An isolated Ni impurity in molybdenum was studied in ML-r2SCAN, where its solution enthalpy referenced to the pure solute element equals 0.87 eV.
Within ML-r2SCAN, a dilute Ga solute in Zr (P6/mmm) is found to have a solution enthalpy referenced to the pure solute element of -0.85 eV.
Within ML-r2SCAN, an isolated Nb impurity in body-centered tetragonal indium is found to have a solution enthalpy referenced to the pure solute element of 1.20 eV.
An isolated Y impurity in rhodium metal was studied in ML-r2SCAN, where its solution enthalpy referenced to the pure solute element equals -1.12 eV.
Within ML-r2SCAN, an isolated Mg impurity in zinc (Fm-3m, cubic) is found to have a solution enthalpy referenced to the pure solute element of 0.01 eV.
An isolated Ge impurity in antimony (R-3m, rhombohedral) was studied in ML-r2SCAN+rVV10, where its solution enthalpy referenced to the pure solute element equals 0.27 eV.
An isolated Rh impurity in iridium (Fm-3m, cubic) was studied in ML-r2SCAN, where its solution enthalpy referenced to the pure solute element equals -0.09 eV.
An isolated Hf impurity in niobium was studied in ML-r2SCAN, where its solution enthalpy referenced to the pure solute element equals 0.28 eV.
Within ML-r2SCAN, an isolated Ag impurity in manganese (P6<sub>3</sub>/mmc, hexagonal) is found to have a solution enthalpy referenced to the pure solute element of 0.45 eV.
An isolated Pt impurity in tin (I4<sub>1</sub>/amd, tetragonal) was studied in ML-r2SCAN, where its solution enthalpy referenced to the pure solute element equals -0.53 eV.
An isolated Y impurity in bcc chromium was studied in ML-r2SCAN, where its solution enthalpy referenced to the pure solute element equals 3.23 eV.
Within ML-r2SCAN+rVV10, an isolated Bi impurity in phosphorus (R-3m, rhombohedral) is found to have a solution enthalpy referenced to the pure solute element of 1.49 eV.
A dilute Rh solute in Y (P63/mmc) was studied in ML-r2SCAN, where its solution enthalpy referenced to the pure solute element equals -0.70 eV.
An isolated Ru impurity in aluminum was studied in ML-r2SCAN, where its solution enthalpy referenced to the pure solute element equals -1.84 eV.
Within ML-r2SCAN+rVV10, an isolated V impurity in scandium (R-3m, rhombohedral) is found to have a solution enthalpy referenced to the pure solute element of 0.68 eV.
An isolated Ti impurity in platinum was studied in ML-r2SCAN, where its solution enthalpy referenced to the pure solute element equals -4.15 eV.